Surrogate-model predictions

1. P63/mmc Tb(0001) on Fm-3m NiSi2(111): surrogate r2SCAN+rVV10 separation work 3.8 J m-2
2. barium hexafluorotitanate (01-12)/scandium aluminate (100) interface: surrogate r2SCAN+rVV10 separation work 1.33 J m-2
3. Pm-3m ErMg(111) on Fm-3m TaC(100): surrogate r2SCAN+rVV10 separation work 2.48 J m-2
4. iron diarsenide (101)/cesium azide (112) interface: surrogate r2SCAN+rVV10 separation work 0.58 J m-2
5. zirconium carbide (100)/titanium monosilicide (110) interface: surrogate r2SCAN+rVV10 separation work 1.94 J m-2
6. Pnma Ir2Si(001) on P6/mmm YSi2(10-11): surrogate r2SCAN+rVV10 separation work 3.67 J m-2
7. P4/mmm FePt(100) on Fm-3m CoSi2(111): surrogate r2SCAN+rVV10 separation work 3.7 J m-2
8. RbNdS2(0001)/KInTe2(100) interface: surrogate r2SCAN+rVV10 separation work 0.29 J m-2
9. AuSn4(001)/barium fluoride (111) interface: surrogate r2SCAN+rVV10 (remark: this method failed a lab check: work of separation) separation work 0.27 J m-2
10. potassium(110)/boron nitride (0001) (layered boron nitride type): surrogate r2SCAN+rVV10 (remark: this method failed its lab check) ideal work of separation (W_sep) 0.2 J m-2
11. HoHg(110)/RbTbSe2(10-14) interface: surrogate r2SCAN+rVV10 (remark: this method failed a lab check: work of separation) separation work 1.04 J m-2
12. magnesium metavanadate (001)/monoclinic bismuth vanadate (11-1) interface: surrogate r2SCAN+rVV10 separation work 0.73 J m-2